Approximate values: calculated results with some random noise added.

Evaluating the valence band offset E_v(InGaAs2) − E_v(CuInTe2) for a tetragonal InGaAs2(100) [zincblende (110)]/chalcopyrite CuInTe2(001) heterostructure with approximate r2SCAN+rVV10 with HSE06 band edges gives about -0.02 eV.
The segregation energy per defect obtained with approximate LDA (VASP, on a learned potential's structure, mesh ang: 32) for the Ru grain boundary on (31-40) with interstitial hole 1 occupied by O is -2.1 eV.
Approximate r²SCAN | P on Si's site next to interstitial H in Si2N2O (Cmc21) (remark: some electrons of P_Si–H_i(-4) may be the host's own; P_Si–H_i(-4) may not be converged; the host may rearrange around P_Si–H_i(-4)) | metastable (3-/4-) charge transition level above the VBM | about 5.16 eV
Approximate r2SCAN (VASP, unrelaxed) predicts the segregation energy relative to the bulk for substitutional As on Si site 23, coordinated by 7 Ti and 2 Si, on the film side of the interface between Si and amorphous Ti0.50Si0.50 (wide sample 7) to be about -0.49 eV.
Note that the approximate r²SCAN Q_d for vanadium migration by the vacancy mechanism in Ru (P63/mmc, hcp, on Ru's site, paired with a vacancy of Ru) is 4.55 eV.
Approximate HSE predicts the energy barrier for migration within the (0 0 1) plane for interstitial boron diffusion in zinc oxide (ZnO) (#186, wurtzite, +3 charge state) to be 1.2 eV.
The approximate PBE0 result for the binding energy (> 0 is attractive) for Si_Y[+] + Zr_Y[+] -> (Si_Y-Zr_Y)[2+] of Zr_Y–Si_Y in cubic Y2O3 is 0.0 eV.
Based on approximate HSE06+SOC, the conduction band offset E_c(Al0.0625Ga0.9375Sb) − E_c(InAs0.875Sb0.125) for the interface of InAs1−xSbx (x = 0.125) with AlxGa1−xSb (x = 0.0625) on GaSb(110) is estimated at about 1.09 eV.
In this work, the metastable (0/-) charge transition level above the VBM for Zn_Al–Ge_Al in alpha-Al2O3 (#167) at the approximate HSE level is about 6.8 eV.
We report the approximate HSE binding energy (> 0 is attractive) for neutral pair from neutral constituents for H_i–P_S in 2H-MoS2 (#194) as about 1.54 eV.
